Approximate values: calculated results with some random noise added.

Turning to P6_3/mmc YCuO2(10-10) with an I4/mmm Ba2ZrS4(001) overlayer, the approximate r2SCAN+rVV10 work of separation amounts to 0.6 J/m².
For Cu_i at the In0.25Ga0.75As/GaAs(001) heterointerface (1.56·10¹⁴ at./cm²), the approximate r2SCAN meta-GGA segregation energy (from the interior of GaAs) is -0.09 eV.
In the case of the (V_Ga–Al_Zn) defect complex in indium gallium zinc oxide (P2/m, ordered arrangement of the alloy atoms) (remark: the host may rearrange around Al_Zn–v_Ga(+1); Al_Zn–v_Ga can rearrange into a lower defect; the host may rearrange around v_Ga(0); v_Ga can rearrange into a lower defect), the binding energy (positive if they attract) (Al_Zn(+1) + v_Ga(0) → Al_Zn–v_Ga(+1)) from approximate HSE06 hybrid DFT is 0.27 eV.
System: the (Sr_Zr–Ca_Zr) defect complex in monoclinic zirconium(IV) oxide (P2_1/c); functional: approximate HSE06 hybrid DFT; metastable transition level below conduction band (-3/-4): about 3.5 eV.
The predicted binding energy (positive if they attract) (between neutral defects) for the (Ge_Ga–F_O) defect complex in monoclinic gallium sesquioxide, using approximate HSE06 hybrid DFT, is about 0.24 eV.
Our approximate r2SCAN meta-GGA estimate of the segregation energy (from the interior of Ge) for the hydrogen interstitial defect at the interface formed by GaAs on the (001) face of germanium (0.78·10¹⁴ at./cm²) (remark: another sort of site lies lower) is -0.13 eV.
Approximate HSE06 with spin–orbit coupling puts the electron barrier from the first layer into the second for the interface of AlAs1−xSbx (x = 0.125) with AlAs, (001) orientation, at the in-plane lattice constant of GaAs at -0.06 eV.
The approximate HSE06 hybrid DFT result for the segregation energy (from the interior of GaAs) of Sc in place of Ga or In at the interface of In0.25Ga0.75As on GaAs(001) (1.56×10¹⁴ per cm²) is about -0.26 eV.
[approximate r2SCAN meta-GGA] The segregation energy (from the interior of GaAs) for the copper interstitial defect at the interface formed by GaAs on the (110) face of germanium (1.46·10¹⁴ at./cm²) (remark: another sort of site lies lower) is about -0.27 eV.
Here the shift of the electron barrier for B for Si in plane 1 (site 3, with 4 Ti and 2 Si as neighbours) at a contact of amorphous Ti0.50Si0.50 on Si, sample 14 is given by approximate r2SCAN (VASP, unrelaxed, k points: 4) as about 0.16 eV.
